Machine-learning estimates, not calculations

Crystal & Space group & System & Theory & Remark & Trap level E$_t$ − E$_v$ (2+/+) [eV] \\
\hline
monoclinic HfO2 & P21/c & Ti on Hf's site next to interstitial Co & surrogate HSE06 & shallow levels aren't counted & 2.73 \\